Estimated by a model fitted to DFT

## anatase titanium dioxide, Be_Ti–Na_i pair
estimated HSE06 results
binding energy (positive if they attract) (Be_Ti(-2) + Na_i(+1) → Be_Ti–Na_i(-1)): 0.8 eV